Surrogate-model predictions for possibly hypothetical materials.

rhodium containing dissolved iodine at 550 kelvin was studied in ML-r²SCAN, where its ΔG$_{seg}$ (bulk → GB) equals -1.33 eV.
Ru in Ta at 550 K was studied in ML-r²SCAN, where its ΔG$_{seg}$ (bulk → GB) equals -0.44 eV.
nickel containing dissolved cadmium at 550 kelvin was studied in ML-r²SCAN, where its ΔG$_{seg}$ (bulk → GB) equals -0.73 eV.
Within ML-r²SCAN, rhodium containing dissolved lanthanum at 400 kelvin is found to have a ΔG$_{seg}$ (bulk → GB) of -1.80 eV.
Within ML-r²SCAN, Ti in Ir at 400 K is found to have a ΔG$_{seg}$ (bulk → GB) of -0.24 eV.
gold containing dissolved chlorine at 650 kelvin was studied in ML-r²SCAN, where its ΔG$_{seg}$ (bulk → GB) equals -0.52 eV.
Within ML-r²SCAN, tantalum containing dissolved sulfur at 500 kelvin is found to have a ΔG$_{seg}$ (bulk → GB) of -2.33 eV.
N in Ni at 550 K was studied in ML-r²SCAN, where its ΔG$_{seg}$ (bulk → GB) equals -0.87 eV.
molybdenum containing dissolved iodine at 900 kelvin was studied in ML-r²SCAN, where its ΔG$_{seg}$ (bulk → GB) equals -1.69 eV.
gold containing dissolved nitrogen at 600 kelvin was studied in ML-r²SCAN, where its ΔG$_{seg}$ (bulk → GB) equals -0.33 eV.
rhodium containing dissolved titanium at 600 kelvin was studied in ML-r²SCAN, where its ΔG$_{seg}$ (bulk → GB) equals -0.16 eV.
Within ML-r²SCAN, tungsten containing dissolved boron at 700 kelvin is found to have a ΔG$_{seg}$ (bulk → GB) of -3.41 eV.
Within ML-r²SCAN, platinum containing dissolved iridium at 600 kelvin is found to have a ΔG$_{seg}$ (bulk → GB) of 0.05 eV.
Within ML-r²SCAN, nickel containing dissolved cadmium at 600 kelvin is found to have a ΔG$_{seg}$ (bulk → GB) of -0.73 eV.
Within ML-r²SCAN, Se in Au at 800 K is found to have a ΔG$_{seg}$ (bulk → GB) of -0.45 eV.
Within ML-r²SCAN, platinum containing dissolved tellurium at 400 kelvin is found to have a ΔG$_{seg}$ (bulk → GB) of -0.81 eV.
tungsten containing dissolved oxygen at 800 kelvin was studied in ML-r²SCAN, where its ΔG$_{seg}$ (bulk → GB) equals -3.13 eV.
iridium containing dissolved zirconium at 700 kelvin was studied in ML-r²SCAN, where its ΔG$_{seg}$ (bulk → GB) equals -0.75 eV.
tantalum containing dissolved tellurium at 550 kelvin was studied in ML-r²SCAN, where its ΔG$_{seg}$ (bulk → GB) equals -0.96 eV.
titanium containing dissolved indium at 700 kelvin was studied in ML-r²SCAN, where its ΔG$_{seg}$ (bulk → GB) equals -0.23 eV.
copper containing dissolved gallium at 650 kelvin was studied in ML-r²SCAN, where its ΔG$_{seg}$ (bulk → GB) equals -0.23 eV.
Within ML-r²SCAN, tantalum containing dissolved potassium at 700 kelvin is found to have a ΔG$_{seg}$ (bulk → GB) of -1.74 eV.
Within ML-r²SCAN, titanium containing dissolved copper at 550 kelvin is found to have a ΔG$_{seg}$ (bulk → GB) of -0.40 eV.
Within ML-r²SCAN, tungsten containing dissolved sulfur at 800 kelvin is found to have a ΔG$_{seg}$ (bulk → GB) of -2.89 eV.
gold containing dissolved zirconium at 600 kelvin was studied in ML-r²SCAN, where its ΔG$_{seg}$ (bulk → GB) equals -0.20 eV.
Ga dissolved in Co (hcp) at 700 K was studied in ML-r²SCAN, where its ΔG$_{seg}$ (bulk → GB) equals -0.17 eV.
Tc in Ag at 500 K was studied in ML-r²SCAN, where its ΔG$_{seg}$ (bulk → GB) equals -0.04 eV.
nickel containing dissolved potassium at 650 kelvin was studied in ML-r²SCAN, where its ΔG$_{seg}$ (bulk → GB) equals -2.00 eV.
copper containing dissolved magnesium at 700 kelvin was studied in ML-r²SCAN, where its ΔG$_{seg}$ (bulk → GB) equals -0.45 eV.
Within ML-r²SCAN, copper containing dissolved calcium at 800 kelvin is found to have a ΔG$_{seg}$ (bulk → GB) of -1.33 eV.
Within ML-r²SCAN, gold containing dissolved zirconium at 800 kelvin is found to have a ΔG$_{seg}$ (bulk → GB) of -0.18 eV.
Within ML-r²SCAN, In dissolved in Co (hcp) at 600 K is found to have a ΔG$_{seg}$ (bulk → GB) of -0.59 eV.